Surrogate-model predictions

According to surrogate r2SCAN+rVV10, a film of orthorhombic CaAg(010) on C15 YPt₂(110) has a work of separation of 2.3 J/m².

According to surrogate r2SCAN+rVV10, Fm-3m TbTe(100) on I4/mmm Mn2Au(001) has a work of separation of 1.75 J/m².

According to surrogate r2SCAN+rVV10, a film of cubic TbHg(100) on hexagonal NiAs(101̄0) has a work of separation of 3.16 J/m².

At the surrogate r2SCAN+rVV10 level, Im-3m Li(100) on Fm-3m KI(100) (remark: this method failed a lab check: work of separation) shows a work of separation of 0.25 J/m².

At the surrogate r2SCAN+rVV10 level, a film of tetragonal Hf₂Ge(211) on hexagonal LaZn₅(101̄0) shows a work of separation of 2.78 J/m².

According to surrogate r2SCAN+rVV10, a film of cubic AcH₂(111) on fcc Au(110) has a work of separation of 2.36 J/m².

According to surrogate r2SCAN+rVV10, the Pt(001)/ilmenite-type MgTiO₃(0001) interface (remark: this method failed a lab check: a work of adhesion's change between two substrates) has a work of separation of 1.05 J/m².

According to surrogate r2SCAN+rVV10, CoAl(110) on B-ended TiB2(0001) (aluminium diboride structure) (remark: this method has passed no lab check, and failed one on pairs that react) has a work of separation of 4.61 J/m².

According to surrogate r2SCAN+rVV10, a film of cubic SrTiO₃(100) on orthorhombic CaTiO₃(001) has a work of separation of 1.18 J/m².

At the surrogate r2SCAN+rVV10 level, a film of cubic YB₆(111) on orthorhombic OsP₂(001) (remark: this method failed a lab check: work of separation) shows a work of separation of 2.53 J/m².

At the surrogate r2SCAN+rVV10 level, a film of tetragonal CuAl₂(110) on SiO₂(101) (I4̄2d) (remark: this method failed a lab check: work of separation) shows a work of separation of 2.3 J/m².

According to surrogate r2SCAN+rVV10, a film of orthorhombic MoP₂(010) on cubic RuGe(100) (remark: this method failed a lab check: work of separation) has a work of separation of 2.6 J/m².

At the surrogate r2SCAN+rVV10 level, a film of tetragonal MoO₂(100) on α-Cr₂O₃(011̄2) (remark: this method failed a lab check: work of separation) shows a work of separation of 2.36 J/m².

At the surrogate r2SCAN+rVV10 level, I4/mcm Pt3Ge(112) on P4/nmm SnO(001) (remark: this method failed a lab check: work of separation) shows a work of separation of 1.77 J/m².

According to surrogate r2SCAN+rVV10, Pm-3m YMg(110) on P4mm BaTiO3(100) (remark: this method failed a lab check: work of separation) has a work of separation of 2.37 J/m².

According to surrogate r2SCAN+rVV10, a film of tetragonal CrO₂(101) on cubic HfRu(110) has a work of separation of 3.89 J/m².

According to surrogate r2SCAN+rVV10, Im-3m Fe(110) on I-42d CuInTe2(103) (remark: this method failed a lab check: work of separation) has a work of separation of 2.03 J/m².

According to surrogate r2SCAN+rVV10, a film of orthorhombic CuTe(001) on trigonal TiSe₂(0001) has a work of separation of 0.34 J/m².

At the surrogate r2SCAN+rVV10 level, the Cu₃Au(111)/Sc-terminated aluminium diboride-type ScB₂(112̄1) interface (remark: this method has passed no lab check, and failed one on pairs that react) shows a work of separation of 2.44 J/m².

At the surrogate r2SCAN+rVV10 level, a film of CrB-type TaB(010) on trigonal SiTe₂(0001) shows a work of separation of 3.53 J/m².

At the surrogate r2SCAN+rVV10 level, a film of α-Mg₃Sb₂(101̄1) on trigonal CaMg₂Bi₂(0001) shows a work of separation of 0.93 J/m².

At the surrogate r2SCAN+rVV10 level, Fm-3m Ni(110) on Pnma NiSi(001) shows a work of separation of 4.51 J/m².

According to surrogate r2SCAN+rVV10, Fm-3m LaMg3(100) on P4/mmm TaRu(110) has a work of separation of 2.58 J/m².

According to surrogate r2SCAN+rVV10, Fm-3m Th(100) on P4/mbm KAlF4(001) (remark: this method failed a lab check: work of separation) has a work of separation of 0.24 J/m².

According to surrogate r2SCAN+rVV10, P63/mmc Hf(0001) on Fm-3m Pd(111) has a work of separation of 5.46 J/m².

At the surrogate r2SCAN+rVV10 level, the Tl(0001)/fluorite-type CaF₂(111) interface (remark: this method failed a lab check: a work of adhesion's change between two substrates) shows a work of separation of 0.34 J/m².

According to surrogate r2SCAN+rVV10, the Ni(001)/Ti-terminated Mn5Si3-type Ti₅Si₃(0001) interface (remark: this method has passed no lab check, and failed one on pairs that react) has a work of separation of 4.77 J/m².

At the surrogate r2SCAN+rVV10 level, a film of cubic YSb(100) on rock-salt MgO(100) (remark: this method failed a lab check: work of separation) shows a work of separation of 0.57 J/m².

According to surrogate r2SCAN+rVV10, a film of cubic Cu₃Au(111) on orthorhombic BaI₂(001) (remark: this method failed a lab check: work of separation) has a work of separation of 0.65 J/m².

At the surrogate r2SCAN+rVV10 level, a film of tetragonal MnIr(112) on hexagonal Ti₅Si₃(101̄0) shows a work of separation of 4.76 J/m².

According to surrogate r2SCAN+rVV10, a film of orthorhombic Na₂PtO₂(001) on cubic RuSi(100) has a work of separation of 1.1 J/m².

According to surrogate r2SCAN+rVV10, a film of tetragonal Mo₂B(211) on cubic Ir(111) has a work of separation of 5.71 J/m².